A fitted model's guesses for real and hypothetical materials (not calculations)

When bilayer AgSbO2 is calculated with ML-r²SCAN+rVV10 (remark: this method failed a lab check), the W_sep is 0.411 J m⁻².
We ran ML-r²SCAN+rVV10 on the BiPS3 bilayer (remark: this method failed a lab check) and found that its W_sep is 0.249 J m⁻².